Approximate values from a learned model for known or invented materials (not simulated directly):

* Li3Sc6MnAl2Pt12 [P-3m1]: ML-r2SCAN K_0 145 GPa
* GaZr4GeTe2 [P2/m, monoclinic]: ML-r2SCAN+rVV10 K_0 98 GPa
* InSc2Ga [Fm-3m, cubic]: ML-r2SCAN+rVV10 K_0 80 GPa
* CoGaZn4Ba5 [C2/m, monoclinic]: ML-r2SCAN K_0 20.0 GPa
* SnAlAgS4 [Imma, orthorhombic]: ML-r2SCAN+rVV10 K_0 82 GPa
* KSc2Ti3Nb3C8 [Cmmm]: ML-r2SCAN K_0 147 GPa
* PbOHCl [Pnma, orthorhombic]: ML-r2SCAN K_0 31.5 GPa
* Ga5PtSc3 [P-62m, hexagonal]: ML-r2SCAN K_0 110 GPa
* As [Fmmm, orthorhombic]: ML-r2SCAN+rVV10 K_0 31.7 GPa
* Pd4Li15 [I-43d, cubic]: ML-r2SCAN K_0 30.0 GPa
* TiLaBrF6 [P6_3/mmc, hexagonal]: ML-r2SCAN K_0 64 GPa
* FeAlZr4C5 [P-3, trigonal]: ML-r2SCAN K_0 207 GPa